Machine-learning estimates, not calculations

Compound & Theory & Remark & Result \\
\hline
face-centered cubic gold(110) on top of monoclinic alumina(100) & estimated r2SCAN+rVV10 & this method failed a lab check: work of separation & work per unit area to separate the interface into two free surfaces 0.6 J/m² \\
cubic iridium(111) on top of orthorhombic Pt$_2$Ge$_3$(100) & estimated r2SCAN+rVV10 & - & work per unit area to separate the interface into two free surfaces 3.6 J/m² \\
Cmcm Hf3AlN(010) on P-31m CdAs2O6(10-11) & estimated r2SCAN+rVV10 & this method failed a lab check: work of separation & work per unit area to separate the interface into two free surfaces 4.7 J/m² \\
hexagonal Zr$_5$Al$_3$C(0001) on top of face-centered cubic platinum(100) & estimated r2SCAN+rVV10 & - & work per unit area to separate the interface into two free surfaces 5.6 J/m² \\
Fm-3m RbBr(100) on P-4m2 CdZnTe2(100) [zincblende (110)] & estimated r2SCAN+rVV10 & - & work per unit area to separate the interface into two free surfaces 0.2 J/m² \\
monoclinic Ir$_4$Si$_5$(100) on top of cubic barium fluoride (110) & estimated r2SCAN+rVV10 & this method failed a lab check: work of separation & work per unit area to separate the interface into two free surfaces 0.6 J/m² \\
Pnnm CrB4(001) on P3221 SiO2(10-10) & estimated r2SCAN+rVV10 & this method failed a lab check: work of separation & work per unit area to separate the interface into two free surfaces 3 J/m² \\
cubic MgAg(100) on top of cubic cesium lead fluoride (100) & estimated r2SCAN+rVV10 & this method failed a lab check: work of separation & work per unit area to separate the interface into two free surfaces 1 J/m² \\
Pm-3m HfRu(110) on P-3m1 SrMg2As2(10-11) & estimated r2SCAN+rVV10 & this method failed a lab check: work of separation & work per unit area to separate the interface into two free surfaces 1.4 J/m² \\
P-3m1 TiSe2(0001) on R-3m B6P(0001) & estimated r2SCAN+rVV10 & this method failed a lab check: work of separation & work per unit area to separate the interface into two free surfaces 1.4 J/m² \\
cobalt aluminide (110) deposited on tungsten disilicide (110) (molybdenum disilicide structure) & estimated r2SCAN+rVV10 & this method has passed no lab check, and failed one on pairs that react & reversible work per unit area to separate the interface into two free surfaces 4.1 J/m² \\
rhenium(0001) deposited on beryllium oxide (11$\bar{2}$0) (wurtzite structure) & estimated r2SCAN+rVV10 & this method failed a lab check: a work of adhesion's change between two substrates & reversible work per unit area to separate the interface into two free surfaces 1.1 J/m² \\
cubic rhodium silicide (111) on top of tetragonal Nb$_4$O$_5$(201) & estimated r2SCAN+rVV10 & - & work per unit area to separate the interface into two free surfaces 2.4 J/m² \\
trigonal lanthanum oxysulfide (0001) on top of tetragonal Ba$_2$ZrO$_4$(001) & estimated r2SCAN+rVV10 & - & work per unit area to separate the interface into two free surfaces 0.6 J/m² \\
Pmn21 Ag3AsS4(010) on P-3m1 Ho2O2Se(0001) & estimated r2SCAN+rVV10 & - & work per unit area to separate the interface into two free surfaces 0.6 J/m² \\
aluminum(001) deposited on dinickel boride (112) (CuAl2 structure) & estimated r2SCAN+rVV10 & this method has passed no lab check, and failed one on pairs that react & reversible work per unit area to separate the interface into two free surfaces 3.8 J/m² \\
tetragonal tin monoxide (001) on top of cubic aluminum phosphide (100) & estimated r2SCAN+rVV10 & - & work per unit area to separate the interface into two free surfaces 0.7 J/m² \\
Pm-3m PdCu3(110) on Pm-3m MgPd(110) & estimated r2SCAN+rVV10 & - & work per unit area to separate the interface into two free surfaces 3 J/m² \\
hexagonal Hf$_5$Ge$_3$(10$\bar{1}$0) on top of cubic gallium arsenide (100) & estimated r2SCAN+rVV10 & this method failed a lab check: work of separation & work per unit area to separate the interface into two free surfaces 2.8 J/m² \\
cubic SrMg(100) on top of hexagonal Pt$_2$B(0001) & estimated r2SCAN+rVV10 & - & work per unit area to separate the interface into two free surfaces 3.1 J/m² \\
CrB-type tantalum monoboride (001) on top of tetragonal Na$_2$HgO$_2$(001) & estimated r2SCAN+rVV10 & this method failed a lab check: work of separation & work per unit area to separate the interface into two free surfaces 2.4 J/m² \\
CsCl-type TiRe(100) on top of body-centered cubic vanadium(100) & estimated r2SCAN+rVV10 & - & work per unit area to separate the interface into two free surfaces 8.9 J/m² \\
L12 NbRh$_3$(100) on top of tetragonal Cs$_2$HgO$_2$(110) & estimated r2SCAN+rVV10 & this method failed a lab check: work of separation & work per unit area to separate the interface into two free surfaces 2.3 J/m² \\
orthorhombic Ta$_5$B$_6$(010) on top of cubic rubidium iodide (100) & estimated r2SCAN+rVV10 & this method failed a lab check: work of separation & work per unit area to separate the interface into two free surfaces 0.4 J/m² \\